Neither calculated nor measured, every value below is a machine-learned model's estimate of what the named method would find. Some random noise has been added.

Property: pair binding energy for neutral defects (positive = bound); system: La on Si's site next to interstitial O in diamond cubic Si (Fd-3m); ML-estimated HSE06 value: 1.12 eV.
The short answer is that the ML-estimated HSE06 stepwise interstitial binding energy for one Al atom in an interstitial position trapped by a complex of one vacancy and four As on adjoining lattice sites in diamond cubic Si (No. 227) (remark: all defects neutral) is 3.59 eV.
Evaluating the total cluster binding energy for a vacancy whose nearest neighbours include two Te and two S in Ge (remark: all defects neutral) with ML-estimated HSE06 gives 9.17 eV.
We consider a cadmium–selenium defect pair (Cd_Si–Se_Si) in elemental silicon, for which the ML-estimated HSE06 binding energy of the complex (neutral pair from neutral constituents, positive means attraction) is 2.5 eV.
In this work, the binding energy (positive if they attract) (between neutral defects) for a complex of a substitutional vanadium impurity at the Ge site and a substitutional Ni impurity at the Ge site in zinc-blende Si₀.₅Ge₀.₅ (F4̄3m, chemically ordered alloy) at the ML-estimated HSE06 level is 0.7 eV.
The ML-estimated HSE06 result for the binding energy (positive if they attract) (between neutral defects) of the S_i–As_Si center in zincblende Si0.5Ge0.5 (alloy in an ordered configuration) is 0.6 eV.
[ML-estimated HSE06] The stepwise interstitial binding energy for an interstitial Li atom held at a vacancy decorated with two As on adjacent substitutional sites in diamond-cubic Ge (Fd-3m) (remark: all defects neutral) is 2.05 eV.
In this work, the binding energy (> 0 is attractive) for neutral pair from neutral constituents for a nearest-neighbor Ni$_\text{i}$–V$_\text{Si}$ pair in zinc blende SiGe (F$\bar{4}$3m, #216, ordered alloy) at the ML-estimated HSE06 level is 3.23 eV.
Going by ML-estimated HSE06, the interstitial trapping energy (energy before capture minus energy after, neutral charge states throughout) for the defect in diamond-cubic Ge (Fd3̄m) made by adding the Pd interstitial to a vacant site bordered by four In in substitutional positions should be about 1.7 eV.
Checked the ML-estimated HSE06 association energy for neutral pair from neutral constituents (positive = bound) for Cu on Si's site next to P on Si's site in zinc-blende SiGe (F-43m, an ordered alloy) and got 1.49 eV.
Applied to the Ta(i)-Y(Si) associate in zinc-blende Si0.5Ge0.5 (ordered mixed crystal), ML-estimated HSE06 gives the E_bind (neutral pair from neutral constituents, positive if bound) as 2.12 eV.
Using ML-estimated HSE06, we find that the interstitial binding energy (relative to the existing neutral cluster and a distant neutral interstitial, positive if bound) for one F atom in an interstitial position bound to the dopant-decorated vacancy P2V in diamond-cubic Ge (Fd-3m) is 2.0 eV.
Estimated binding energy (positive if they attract) (between neutral defects) for the magnesium-oxygen pair (Mg_Ge–O_Ge) in diamond-cubic Ge (Fd3̄m) (ML-estimated HSE06): about 2.91 eV.
Going by ML-estimated HSE06, the total complex binding energy (summed formation energies of the neutral constituents minus that of the neutral cluster) for a cluster of two B and two Ga substituted next to a vacancy in diamond cubic Si (Fd-3m) should be 4.2 eV.
Entry for the Mo_{i}–Na_{Si} center in diamond cubic silicon (Fd-3m): ML-estimated HSE06 association energy for neutral defects (isolated defects minus complex) = 2.4 eV.
